Machine-learning estimates, not calculations

Compound  Space group  System  Functional  Remark  Result
monoclinic HfO2  -  Si-P pair (Si(O)–P(Hf))  surrogate hybrid DFT (HSE06)  shallow levels aren't counted  transition level above valence band (+3/+1) 2.91 eV
theta-Al2O3  -  Cu-Si pair (Cu(i)–Si(Al))  ML-hybrid DFT (HSE06)  shallow levels aren't counted  transition level above valence band (+2/0) 4.97 eV
CuAu-I ordered In0.5Ga0.5As  #115  Fe-vacancy pair (Fe(i)–V(Ga)), long-range-ordered alloy  ML-hybrid DFT (HSE06)  shallow levels aren't counted  transition level above valence band (0/-1) 0.04 eV
tetragonal ZrO2  -  V(Zr)-mediated Ga(Zr) diffusion, 5- charge state  surrogate hybrid DFT (HSE06)  -  migration barrier 2.56 eV
4H-SiC  -  O-Ni pair (O(i)–Ni(i))  ML-estimated hybrid DFT (HSE06)  -  binding energy (positive if they attract) (between neutral defects) 1.17 eV
ZnSe  -  H-Fe pair (H(i)–Fe(i))  estimated hybrid DFT (HSE06)  -  binding energy (positive if they attract) (Fe_i(+2) + H_i(+1) → Fe_i–H_i(+3)) -0.63 eV
2H-WSe2  -  Sc-Ge pair (Sc(W)–Ge(W))  ML-predicted hybrid DFT (HSE06)  -  binding energy (positive if they attract) (Ge_W(0) + Sc_W(+1) → Ge_W–Sc_W(+1)) 0.41 eV
c-BN  -  vacancy-Hf pair (V(N)–Hf(B))  estimated hybrid DFT (HSE06)  shallow levels aren't counted  transition level above valence band (-1/-2) 5.21 eV
beta-Ga2O3  C2/m  Ca on Ga's site next to interstitial Be  surrogate hybrid DFT (HSE06)  -  binding energy (positive if they attract) (Ca_Ga(-1) + Be_i(+2) → Ca_Ga–Be_i(+1)) 1.13 eV
GaP  -  Pt(i) diffusion, neutral charge state  surrogate hybrid DFT (HSE06)  -  migration barrier 0.71 eV
wurtzite GaN  P63mc  interstitial Ga next to interstitial K  estimated hybrid DFT (HSE06)  -  binding energy (positive if they attract) (between neutral defects) 0.28 eV
diamond-cubic Ge  Fd-3m  vacancy of Ge next to interstitial Na  ML-predicted hybrid DFT (HSE06)  -  binding energy (positive if they attract) (between neutral defects) 1.3 eV
hafnon (HfSiO4)  -  N-Lu pair (N(O)–Lu(Si))  ML-predicted hybrid DFT (HSE06)  -  binding energy (positive if they attract) (Fermi level at mid-gap) -0.83 eV
ordered Hf0.5Zr0.5O2  #7  vacancy-N pair (V(Hf)–N(O)), long-range-ordered alloy  ML-estimated hybrid DFT (HSE06)  -  binding energy (positive if they attract) (N_O(+1) + v_Hf(-1) → N_O–v_Hf(0)) 4.47 eV
diamond cubic Si  Fd-3m  interstitial Cl next to interstitial Fe  ML-hybrid DFT (HSE06)  -  binding energy (positive if they attract) (Cl_i(+1) + Fe_i(0) → Cl_i–Fe_i(+1)) 0.61 eV
AlN  -  Ni-S pair (Ni(i)–S(N))  surrogate hybrid DFT (HSE06)  -  binding energy (positive if they attract) (Fermi level at the conduction band's bottom) 0.87 eV
sinoite (Si2N2O)  -  C-Ta pair (C(i)–Ta(Si))  ML-hybrid DFT (HSE06)  -  binding energy (positive if they attract) (Fermi level at the valence band's top) -1.24 eV
CdTe  -  vacancy-Br pair (V(Te)–Br(Te))  ML-hybrid DFT (HSE06)  shallow levels aren't counted  transition level above valence band (+3/+1) 0.81 eV
WS2  P63/mmc  Pd migration by the interstitial mechanism, bulk 2H, charge +2  ML-predicted DFT (r2SCAN)  -  migration barrier 0.95 eV
zircon-type ZrSiO4  -  Mo-K pair (Mo(Zr)–K(Si))  surrogate hybrid DFT (HSE06)  shallow levels aren't counted  transition level below conduction band (0/-1) 4.06 eV
tetragonal rutile SnO2  -  Li-Fe pair (Li(i)–Fe(Sn))  estimated hybrid DFT (HSE06)  -  binding energy (positive if they attract) (Fermi level at mid-gap) 0.17 eV
tetragonal GeO2  -  Fe-Sn pair (Fe(i)–Sn(Ge))  surrogate hybrid DFT (HSE06)  -  binding energy (positive if they attract) (Sn_Ge(0) + Fe_i(+2) → Sn_Ge–Fe_i(+2)) 0.05 eV
ZnO  P63mc  Mn migration by the interstitial mechanism, wurtzite, charge +4  ML-predicted DFT (r2SCAN)  -  migration barrier 1.32 eV
wurtzite BeO  P63mc  Ge on Be's site next to a vacancy of Be  ML-predicted hybrid DFT (HSE06)  shallow levels aren't counted  transition level below conduction band (0/-2) 3.24 eV